{"formula": "(101)-oriented Nb3AlC surface", "sg": "Cmcm", "xc": "ML-r2SCAN", "work function [eV]": 4.1}
{"formula": "(112)-oriented Sr2Ga3 surface", "sg": "Immm", "xc": "ML-r2SCAN", "work function [eV]": 3.0}
{"formula": "(031)-oriented Ba2LaRh surface", "sg": "Pnma", "xc": "ML-r2SCAN", "work function [eV]": 2.4}
{"formula": "Y5Zr2N6F2", "sg": "R-3m", "case": "(0001) surface", "xc": "ML-r2SCAN", "work function [eV]": 2.6}
{"formula": "Ba6Hf4Ga20Ni10Rh15", "sg": "F-43m", "case": "(211) surface", "xc": "ML-r2SCAN", "work function [eV]": 3.4}
{"formula": "Mo2CuGeSi2", "sg": "Fmmm", "case": "(011) surface", "xc": "ML-r2SCAN", "work function [eV]": 4.6}
{"formula": "(110)-oriented LaScSi surface", "sg": "P213", "xc": "ML-r2SCAN", "work function [eV]": 2.8}
{"formula": "(100)-oriented Ta6Ti3Tc3O23 surface", "sg": "C2/c", "xc": "ML-r2SCAN", "work function [eV]": 4.4}